compound	symmetry	system	theory	formation enthalpy [eV]
LaEuCuO₄	I4mm	neutral V_O, O-rich limit	ML-r²SCAN	2.4